Predictions of a model fitted to DFT (not simulated directly)

When the Ca2In/4H-SiC(000-1) metal-semiconductor junction is calculated with ML-r2SCAN with HSE06 band edges (remark: this method failed a lab check), the electron barrier is 2.37 eV.

When CoMoCN in P6_3/mmc is calculated with ML-DFT-HSE06, the predicted band gap is 0.00 eV.

When Zr4AuGaP2 in P-6m2 is calculated with ML-DFT-r2SCAN, the formation energy is -1.07 eV/atom.

We ran ML-r2SCAN with HSE06 band edges on a vacancy on the Se sublattice in CsYSe2 in P6_3/mmc (remark: further charges may be stable) and found that its transition level above valence band (0/-1) is 2.95 eV.

We ran ML-r2SCAN+rVV10 on a neutral vacancy on the In sublattice in In3PTeSe2 in Cm (indium-rich environment) and found that its formation energy is 2.77 eV.

We ran ML-r2SCAN with HSE06 band edges on a Pm-on-Li substitution in C7H3Li2NO4 in C2/c (growth conditions giving the lowest defect formation energy) (remark: further charges may be stable) and found that its formation energy with Fermi level in mid gap is 3.42 eV.

We ran ML-DFT-PBEsol on a neutral vacancy on the Ta sublattice in TaNiSi in Pnma (tantalum-rich environment) and found that its formation energy is 2.79 eV.

We ran ML-r2SCAN with HSE06's shift on amorphous Hf5Te87S8 (remark: a learned potential made the glass; this method failed a lab check) and found that its predicted Tauc gap is 0.53 eV.